Estimated by a model fitted to DFT

Within surrogate r2SCAN+rVV10, I41md NbP(001) on P63/mmc PtSn(10-11) is found to have an ideal work of separation (W_sep) of 3.75 J/m².
a cubic calcium(111)/tetragonal TaMoN(001) stack was studied in surrogate r2SCAN+rVV10, where its ideal work of separation (W_sep) equals 1.38 J/m².
Within surrogate r2SCAN+rVV10, Pnma NiGe(001) on P42/mnm SnO2(100) (remark: this method failed a lab check: work of separation) is found to have an ideal work of separation (W_sep) of 1.3 J/m².
NiAl(110) on PbO(001) (litharge structure) was studied in surrogate r2SCAN+rVV10 (remark: this method failed a lab check: a work of adhesion's change between two substrates), where its separation work equals 0.56 J/m².
a cubic niobium(110)/cubic Mo3Ga(110) stack was studied in surrogate r2SCAN+rVV10, where its ideal work of separation (W_sep) equals 4.81 J/m².
Within surrogate r2SCAN+rVV10, a cubic PaIr3(100)/tetragonal protactinium(101) stack is found to have an ideal work of separation (W_sep) of 6.16 J/m².
a hexagonal tantalum diboride (0001)/cubic VIr3(110) stack was studied in surrogate r2SCAN+rVV10, where its ideal work of separation (W_sep) equals 6.49 J/m².
Within surrogate r2SCAN+rVV10, a cubic erbium arsenide (100)/rhombohedral Pd20Te7(01-12) stack is found to have an ideal work of separation (W_sep) of 1.72 J/m².
Within surrogate r2SCAN+rVV10, a hexagonal Ta2GaC(0001)/monoclinic Ba2ZnO3(010) stack (remark: this method failed a lab check: work of separation) is found to have an ideal work of separation (W_sep) of 0.62 J/m².
a hexagonal niobium diboride (11-20)/orthorhombic Y3Ge4(001) stack was studied in surrogate r2SCAN+rVV10, where its ideal work of separation (W_sep) equals 3.04 J/m².
a cubic LuPd(110)/cubic potassium tantalate (110) stack was studied in surrogate r2SCAN+rVV10 (remark: this method failed a lab check: work of separation), where its ideal work of separation (W_sep) equals 1.73 J/m².
Within surrogate r2SCAN+rVV10, a tetragonal Ba2ZnN2(101)/tetragonal silver indium selenide (101) stack is found to have an ideal work of separation (W_sep) of 1.05 J/m².
Within surrogate r2SCAN+rVV10, R32 Ni3Se2(10-11) on I4/mmm SrGa4(112) is found to have an ideal work of separation (W_sep) of 1.35 J/m².
Within surrogate r2SCAN+rVV10, P6422 TaSi2(0001) on Pm-3m CsPbCl3(100) (remark: this method failed a lab check: work of separation) is found to have an ideal work of separation (W_sep) of 1.11 J/m².
Within surrogate r2SCAN+rVV10, copper(001)/polar orthorhombic hafnia-structured zirconia(110) (remark: this method failed a lab check: a work of adhesion's change between two substrates) is found to have a separation work of 1.45 J/m².
P63/mmc La(0001) on C2/c Cu6Sn5(100) was studied in surrogate r2SCAN+rVV10, where its ideal work of separation (W_sep) equals 2.33 J/m².